V2PtCaO8 [P-3m1, #164] was studied in ML-r²SCAN+U, where its phonon contribution to the Helmholtz free energy (T = 50 K) equals 73.7 meV atom⁻¹.

Within ML-r²SCAN+rVV10, SnBeSbAs [Cc, #9] is found to have a phonon contribution to the Helmholtz free energy (T = 50 K) of 40.1 meV atom⁻¹.